Approximate values from a learned model:

crystal & symmetry & theory & interband contribution to ε2 at 2 eV \\
\hline
Ag2ZnSn & I4/mmm & ML-r²SCAN & 18.9 \\
BaAl3 & P6_3/mmc & ML-r²SCAN & 18.7 \\
TaAuRuSi & F-43m & ML-r²SCAN & 23.1 \\
ZnCu2U9 & P4/mmm & ML-r²SCAN & 32.8 \\